ML estimates for real and hypothetical materials (not simulated directly).

ML-r²SCAN with hybrid band edges run on interface between a-Si0.6Hf0.4O1.71N0.19 and GaN (remark: a learned potential made the glass; this method failed a lab check) finished: conduction-edge offset (Si0.6Hf0.4O1.71N0.19 relative to GaN) = 2.9 eV